Machine-learning estimates, not calculations

surrogate DFT-HSE06 predicts that the P$_{O}$–Hf$_{Al}$ complex in alpha-Al$_{2}$O$_{3}$ (remark: shallow levels aren't counted) has a transition level (4+/3+) below E$_{c}$ of 6.65 eV. ML-DFT-HSE06 predicts that the H$_{i}$–Fe$_{Zr}$ complex in ordered Hf$_{0.5}$Zr$_{0.5}$O$_{2}$ in Pc, No. 7 (ordered mixed crystal) has an E$_{bind}$ ((Fe$_{Zr}$–H$_{i}$)$^{×}$ formed from Fe$_{Zr}$′ + H$_{i}^{•}$, positive if bound) of 0.44 eV. estimated DFT-HSE06 gives an interstitial vanadium atom next to an interstitial H atom in GaAs (remark: shallow levels aren't counted) a donor level (1+/0) above E$_{v}$ of 0.59 eV. ML-estimated DFT-HSE06 predicts that the V$_{O}$–Nb$_{Sn}$ complex in romarchite (SnO) has an E$_{bind}$ ((Nb$_{Sn}$–V$_{O}$)$^{•••}$ formed from Nb$_{Sn}^{•}$ + V$_{O}^{••}$, positive if bound) of -0.32 eV. estimated DFT-HSE06 predicts that the O$_{i}$–K$_{i}$ complex in α-quartz SiO$_{2}$ in P3$_{2}$21, No. 154 has an E$_{bind}$ ((K$_{i}$–O$_{i}$)$^{••}$ formed from K$_{i}^{•}$ + O$_{i}^{•}$, positive if bound) of -0.76 eV. ML-predicted DFT-HSE06 predicts that the Ti$_{In}$–Ta$_{In}$ complex in cubic In$_{2}$O$_{3}$ has an E$_{bind}$ (E$_{F}$ at midgap, positive if bound) of -0.51 eV. surrogate DFT-r2SCAN predicts that V$_{O}$-mediated Te$_{O}$ diffusion in HfO$_{2}$ in Pca2$_{1}$, No. 29 (polar orthorhombic, q = +2) has a migration barrier of 2.3 eV. estimated DFT-HSE06 predicts that the Cl$_{O}$–C$_{Zn}$ complex in ZnO has an E$_{bind}$ ((C$_{Zn}$–Cl$_{O}$)$^{•••}$ formed from C$_{Zn}^{••}$ + Cl$_{O}^{•}$, positive if bound) of -0.59 eV. ML-predicted DFT-HSE06 gives the O$_{i}$–Cl$_{i}$ complex in diamond (C) (remark: shallow levels aren't counted) a donor level (1+/0) above E$_{v}$ of 2.84 eV. ML-predicted DFT-r2SCAN gives Mo$_{i}$ migration in SnO$_{2}$ in P4$_{2}$/mnm, No. 136 (rutile, q = +6) a migration barrier of 1.34 eV. ML-predicted DFT-HSE06 gives Li on Cd's site next to Ti on Cd's site in zinc-blende CdTe in F-43m an E$_{bind}$ (E$_{F}$ at midgap, positive if bound) of 0.56 eV. ML-estimated DFT-HSE06 predicts that Ca on Sc's site next to interstitial H in cubic Sc2O3 in Ia-3 has an E$_{bind}$ ((Ca$_{Sc}$–H$_{i}$)′′ formed from Ca$_{Sc}$′ + H$_{i}$′, positive if bound) of -0.19 eV.